Q: What does ML-r²SCAN give for Lu6Nb3C8 (space group P-31m)?
A: The phonon-limited resistivity at 300 K is 71 μΩ cm.

Task: estimate the ML-r²SCAN+rVV10 result for AgAsS3 (space group Pmc21) (remark: without LO-TO splitting).
Answer: top optical phonon 444 cm-1

Q: What does ML-r²SCAN+rVV10 with HSE06 band edges give for the phosphorene monolayer/NbS2 interface (remark: this method failed a lab check)?
A: The electron barrier is 1.34 eV.

Q: What does ML-GGA-PBEsol give for HoVBa4 (space group No. 55)?
A: The phonon-limited resistivity at 300 K is 146 μΩ cm.

Task: estimate the ML-r²SCAN+rVV10 result for I4/mcm CuAl2(110) on P4mm BaTiO3(110), fit 2 (remark: this method failed a lab check).
Answer: work of separation 1.59 J/m²

Q: What does ML-HSE06 with spin–orbit coupling give for an AlxGa1−xSb (x = 0.125)/In0.375Al0.3125Ga0.3125As heterostructure grown on GaSb(001) (remark: this method failed a lab check)?
A: The electron barrier from the first layer into the second is -0.59 eV.

Q: What does ML-r²SCAN give for amorphous Ti74Ta26 oxide (remark: a learned potential made the glass)?
A: The static dielectric constant is 27.5.

Q: What does ML-r²SCAN+rVV10 give for amorphous Al0.37Ti0.26Ta0.21Si0.16O1.92 (remark: a learned potential made the glass)?
A: The density is 4.41 g/cm³.

Task: estimate the ML model of a dielectric-dependent hybrid with spin–orbit coupling result for a SrHfO3/PbHfxTi1−xO3 (x = 0.5) heterostructure grown on KTaO3(001) (remark: this method failed a lab check).
Answer: electron barrier from the first layer into the second -1.80 eV

Task: estimate the ML-r²SCAN result for a (0001)-oriented CuGeTeO6 surface (space group No. 149).
Answer: ionization energy 7.27 eV

Q: What does ML-r²SCAN give for HfTl4Pb2SeS7 (space group No. 2)?
A: The electronic permittivity by r2SCAN is 9.8.

Q: What does ML-r²SCAN with HSE06 band edges give for O on Sb's site in TaRuSb (space group F-43m) (remark: further charges may be stable)?
A: The transition level above valence band (0/-1) is 0.55 eV.

Task: estimate the ML-r²SCAN result for a (101)-oriented RePd surface (space group No. 123).
Answer: work function 5.16 eV

Q: What does ML-r²SCAN+rVV10 give for CuPd(110) on HfC(110) (rock salt structure) (remark: this method failed a lab check)?
A: The work of separation is 4.01 J/m².

Q: What does ML-LDA give for a (112)-oriented La12Y8Cu5Ni15 surface (space group No. 121)?
A: The surface energy is 1.15 J/m2.

Task: estimate the ML-r²SCAN result for Si4Ge2Mo15 (space group P6122).
Answer: estimated band gap 0.00 eV